| Compound | Space group | Functional | Remark | Maximum zone-center phonon frequency (no LO-TO splitting) [cm-1] |
|---|---|---|---|---|
| aluminum niobium oxide Al3NbO7 | C222_1, No. 20 | ML-HSE06 hybrid DFT | without LO-TO splitting | 977 |